Machine-learning estimates for real and hypothetical materials

With ML-DFT (PBEsol), we obtain for Rh₉Al (P6̄2m, hexagonal) a shear modulus of 120 GPa.

Calculations on the Ag–Ge exchange defect in Ag₃Ge₅P₆ (I4̄3m, cubic) (charge: 0) with ML-DFT (r2SCAN) yield an energy cost of swapping two nearby atoms of 1.83 eV.

Calculations on Zr₇Co₂S₂ (P4₂/nmc, tetragonal) with ML-DFT (r2SCAN) yield an estimated VBM–CBM gap of 0.00 eV.

Calculations on diffusion of interstitial Ba in Ba₄HfGe₃O₁₂ (I4mm, tetragonal) (ion charge: 2, path: the easiest) with ML-r2SCAN on a learned potential's paths yield a migration energy of 0.29 eV.

With ML-DFT (r2SCAN), we obtain for Hf₃Nb₂Fe₃Ni₃Ru(0 0 1) (P4̄m2, tetragonal) a work function Φ of 4.14 eV.

Calculations on NiP on 6H-SiC(0001) with ML-r2SCAN with HSE06 band edges (remark: this method failed a lab check) yield a barrier height Φ_Bn of 0.93 eV.

Calculations on the TaS₂/AlGaN₂(0001) interface with ML-r2SCAN with HSE06 band edges (remark: this method failed a lab check) yield a barrier height Φ_Bn of 1.03 eV.

With ML-r2SCAN+rVV10, we obtain for a Na(110)/BeO(101̄0) stack (remark: this method failed a lab check) an interface separation energy of 0.33 J/m².

With ML-PBEsol+SOC, we obtain for Y11P5Se4S2 (P63/mmc) a room-temperature resistivity of 32.1 uOhm cm.

With ML-r2SCAN+rVV10, we obtain for the (001) surface of TlFe2S2 (I4/mmm) a work function Φ of 2.97 eV.

With ML-r2SCAN+rVV10, we obtain for a La(001)/K-terminated KMgF₃(001) stack (remark: this method failed a lab check) an interface separation energy of 0.40 J/m².

Calculations on LaYb₂Al₂InNi₃ (P6̄2m, hexagonal) with ML-DFT (r2SCAN) yield a shear modulus of 30.1 GPa.

With ML-DFT (r2SCAN), we obtain for a neutral C-site vacancy (VC) in SrNiC (Pnma, orthorhombic) (C-rich) a defect formation energy of 1.53 eV.

Calculations on CoCdW₂O₈ (P2/c, monoclinic) with ML-DFT (r2SCAN) yield a CBM effective mass of 4.5 mₑ.

Calculations on LaAgSb₂ (P4/nmm, tetragonal) with ML-r2SCAN+rVV10 (remark: without LO-TO splitting) yield a highest-frequency Γ mode without LO–TO splitting of 160 cm-1.

Calculations on Rb₃Ga₂Ag₃Sn₂Te₈ (P2₁/c, monoclinic) with ML-r2SCAN+rVV10 yield a formation enthalpy of -0.57 eV/atom.